crystal	symmetry	system	method	remark	result
V2Pd5Si	Pbam	(100) surface	ML-r2SCAN	-	work function Φ 4.41 eV
a-Si20.9B12.7Na3.7O62.7	-	-	ML-r2SCAN+rVV10	a learned potential made the glass	formation energy -2.79 eV atom⁻¹
Si/Si1−xGex (x = 0.25) interface, coherently strained to (001)-oriented Ge	-	-	ML-HSE06 + SOC	this method failed a lab check	conduction band offset ΔEc (positive if lower in Si) 0.20 eV
Li2S4O6·2H2O	C2	-	ML-r2SCAN	-	static dielectric constant κ 4.95
trigonal BaCaSiO4(2-1-11) surface	P3, No. 143	from the bulk band edges	ML-HSE06	-	ionization potential (IP) 6.61 eV
film of CuCrO2(1-102) on cubic ZnS(110)	-	-	ML-r2SCAN+rVV10	this method failed a lab check	ideal work of separation 0.66 J/m²
amorphous germanium-silicon-selenium-sulfur (10 at.% Ge, 17 at.% Si, 47 at.% Se and 26 at.% S)	-	-	ML-r2SCAN+D3	a learned potential made the glass	estimated Eg excluding tail states 2.14 eV
1L-PbI2 supported on ZrSiSe	-	-	ML-r2SCAN+rVV10	-	Wad (unrelaxed) 0.21 J/m²